Estimates, from a fitted model

compound | ML-estimated elastic constant C11 [GPa]
NaCdF3 116
Ba₃.₉₉Sr₀.₀₁As₂.₆ 59
Cr₀.₅₆₅₈Fe₀.₃₇₇₂O 257
Re₂Ta 485
Mg₀.₉₉Mn₀.₀₁O₂H₂ 159
Cs2CCl5 13.5
Ni₀.₃₁Pd₀.₆₉ 237
Al₂Mn₃Ti₃O₁₂ 290
Si₀.₆₈In₀.₁₂Dy₆.₃₂W₀.₈₈ 92
H₁.₉₈F₀.₀₂ 1.54
Cr₃Sb₇ 129
RbCsCl2 (Fm-3m) 35.6
Cd₀.₂Sr₀.₈F₂ 131
Co₆BPb₄ 167
Sn₂Ni₂Cu₃Ca₃F₂₄ 100
Rb₀.₆Cs₀.₄Cl 36.3